Approximate values from a learned model for known or invented materials:

When R-3m CdCl2(0001) on Pnma SrSnO3(010) is calculated with ML-r2SCAN+rVV10 with HSE06 band edges, the valence band offset (CdCl2 relative to SrSnO3) is -2.39 eV.

When R-3c PrAlO3(11-20) on P21/m HfSe3(001) is calculated with ML-r2SCAN+rVV10 with HSE06 band edges (remark: 4f levels left out), the valence band offset (PrAlO3 relative to HfSe3) is -1.70 eV.

When MgCN2 (11-20)/hexagonal BN (0001) is calculated with ML-r2SCAN+rVV10 with HSE06 band edges, the valence band offset (MgCN2 relative to BN) is 1.03 eV.

We ran ML-r2SCAN+rVV10 with HSE06 band edges on Ba2CaWO6 (112)/SrHfO3 (010) and found that its valence band offset (Ba2CaWO6 relative to SrHfO3) is -0.01 eV.